Estimates for ideal, clean interfaces

## Sr₂PdO₃(001)/MoO₃(100) interface
estimated r2SCAN+rVV10 results
work of separation: 0.86 J/m²

## hexagonal CdSe(112̄0)/ZrMo₂O₈(201̄) interface
estimated r2SCAN+rVV10 results
work of separation: 0.47 J/m²

## Cmcm Pd3Te2(010) on F-43m TiNiSn(110)
estimated r2SCAN+rVV10 results
remark: this method failed a lab check: work of separation
work of separation: 2.46 J/m²

## NiSi(011)/Pa(101) interface
estimated r2SCAN+rVV10 results
work of separation: 3.96 J/m²

## Ia-3 Pr2O3(110) on Fd-3m Si(110)
estimated r2SCAN+rVV10 results
work of separation: 2.03 J/m²

## TiTc(100)/CoSi(100) interface
estimated r2SCAN+rVV10 results
work of separation: 4.86 J/m²

## Fe₃C(010)/FeRh(100) interface
estimated r2SCAN+rVV10 results
work of separation: 4.81 J/m²

## Pt₂Si(112)/VB(111) interface
estimated r2SCAN+rVV10 results
work of separation: 3.53 J/m²

## PbSb₂O₆(101̄1)/B₆O(011̄2) interface
estimated r2SCAN+rVV10 results
work of separation: 3.03 J/m²

## CoSi₂(111)/YGe₃(010) interface
estimated r2SCAN+rVV10 results
work of separation: 2.59 J/m²

## TaB₂(0001)/SrTa₄O₁₁(101̄2) interface
estimated r2SCAN+rVV10 results
remark: this method failed a lab check: work of separation
work of separation: 2.68 J/m²

## Zr(0001)/LaInO₃(001) stack
estimated r2SCAN+rVV10 results
remark: this method failed a lab check: a work of adhesion's change between two substrates
work of separation: 3.93 J/m²

## Fd-3m Pd13Te3(111) on P-31m Ta2N(0001)
estimated r2SCAN+rVV10 results
work of separation: 4.52 J/m²

## RhSi(110)/AlAs(110) interface
estimated r2SCAN+rVV10 results
remark: this method failed a lab check: work of separation
work of separation: 1.35 J/m²

## BaSnO₃(110)/CaNb₂O₄(100) interface
estimated r2SCAN+rVV10 results
work of separation: 1.86 J/m²

## HoRh(100)/KNdTe₂(0001) interface
estimated r2SCAN+rVV10 results
remark: this method failed a lab check: work of separation
work of separation: 0.44 J/m²